Estimated by a model fitted to DFT

crystal & theory & separation work [J/m2] \\
\hline
film of η′-Cu₆Sn₅(100) on tetragonal Ti₅Te₄(110) & ML-predicted r²SCAN+rVV10 & 0.89 \\